All results below come from a machine-learned surrogate that estimates what the named method would give; none is a calculation or measurement. Some random noise has been added.

The short answer is that the ML-estimated HSE06 association energy (isolated defects minus complex) for neutral defects for Sb on S's site next to Sb on S's site in 2H-MoS2 (P63/mmc) is 0.3 eV.
The ML-estimated HSE06 data give the E_bind for neutral defects (> 0 is attractive) for a pair made of vanadium in an interstitial position and W in an interstitial position in alpha-gallium nitride as 2.8 eV.
The ML-estimated HSE06 data give the binding energy (positive if they attract) (between neutral defects) for a Se–Pt defect pair (Se_Sb–Pt_i) in zinc-blende GaSb (F-43m) as 0.5 eV.
Going by ML-estimated HSE06, the complex binding energy (neutral pair from neutral constituents, positive = bound) for a vacancy of Zr next to interstitial Zn in HfZrO4 (Pc, an ordered alloy) should be 9.3 eV.
The ML-estimated HSE06 value of the pairing energy (neutral pair from neutral constituents, energy cost of separating the pair) for an O_i-F_O pair in zircon-type HfSiO4 is 4.2 eV.
The ML-estimated HSE06 result for the binding energy for neutral defects (positive means attraction) of an Ag substitutional on In adjacent to a Cd substitutional on In in indium monophosphide is 0.6 eV.
For the binding energy (positive if they attract) (between neutral defects) of Cd on W's site next to Te on S's site in 2H-WS2 (P63/mmc), ML-estimated HSE06 yields 0.3 eV.
